AlGa$_{3}$N$_{4}$ [Cm, #8]
functional: ML-r²SCAN
mean κ$_{lat}$ at 300 K with no phonon–isotope scattering (r2SCAN phonon BTE): 154 W/(m K)